Q: What does ML-r2SCAN with HSE06 band edges give for Er on Cu's site in CuGaO2 in R-3m (in the growth that favours it most) (remark: further charges may be stable)?
A: The midgap formation energy is 4.66 eV.

Q: What does ML-r2SCAN with HSE06 band edges give for a substitutional fluorine impurity at the oxygen site (F_O) in LaTa7O12 in P2_1/c (in the growth regime where the defect forms most readily) (remark: further charges may be stable)?
A: The midgap formation energy is 0.59 eV.

Task: estimate the ML-r2SCAN with HSE06 band edges result for a substitutional antimony impurity at the germanium site (Sb_Ge) in orthorhombic Ag8GeS6 (in the growth regime where the defect forms most readily) (remark: further charges may be stable).
Answer: midgap formation energy 0.48 eV

Q: What does ML-r2SCAN with HSE06 band edges give for a substitutional ruthenium impurity at the copper site (Ru_Cu) in wurtzite-stannite Cu2HgSiSe4 (in the growth regime where the defect forms most readily) (remark: further charges may be stable)?
A: The midgap formation energy is 2.33 eV.

Q: What does an ML model of the study of a defect (r2SCAN, against HSE06's band edges) give for a substitutional oxygen impurity at the phosphorus site (O_P) in beryllium diphosphide in C2/c (remark: further charges may be stable)?
A: The E_form (mid-gap Fermi level, growth conditions favoring the defect) is 3.47 eV.

Task: estimate the ML-r2SCAN+rVV10 with HSE06 band edges result for Te on Ir's site in CdIrTeO6 in P-421m (in the growth that favours it most) (remark: further charges may be stable).
Answer: midgap formation energy 0.42 eV

Task: estimate the ML-r2SCAN with HSE06 band edges result for antisite magnesium on the phosphorus sublattice (Mg_P) in Ag6Mg3P4S16 in Pc (in the growth regime where the defect forms most readily) (remark: further charges may be stable).
Answer: midgap formation energy 1.47 eV

Task: estimate the ML-r2SCAN+rVV10 with HSE06 band edges result for a substitutional antimony impurity at the tellurium site (Sb_Te) in ZrGeTe4 in Cmc2_1 (in the growth regime where the defect forms most readily) (remark: further charges may be stable).
Answer: midgap formation energy 0.61 eV